Estimates, from a fitted model

# ML-estimated electrical resistivity ρ [μΩ cm]; ML-estimated melting point [K]; ML-estimated Debye temperature [kelvin]; ML-estimated highest phonon frequency [cm⁻¹]; ML-estimated bulk modulus [GPa]
Zr₀.₉O₀.₁H₁.₉₆, 43.0 1400 410 1416 118
Ca3In, 46.6 1100 240 186 27.9
GdCo8.6Ni0.4Si4, 118 1600 440 431 179
Ce₂Sn intermetallic [#139], 250 1800 190 139 46.0
TbZnRh intermetallic [#189], 44.6 1400 230 203 102
KFe₂Bi₂ intermetallic [#139], 338 1000 160 240 33.8
thallium germanide TlGe₂, 68 570 160 175 53
CaGeRu, 78 1500 290 273 76
LaFe4B [P6/mmm], 99 1500 370 476 119
manganese gallium boride Mn₂GaB₂, 451 1500 560 788 129
NbFeAs, 230 1800 420 310 187
KBa, 40.8 610 94 111 5.4
Co₂LuB₂C, 43.7 1900 420 1123 211
lanthanum manganese silicide LaMnSi₃, 98 1600 400 417 98
Y5Si4, 132 1900 370 339 81
Mo₂GeN, 54 1700 470 583 248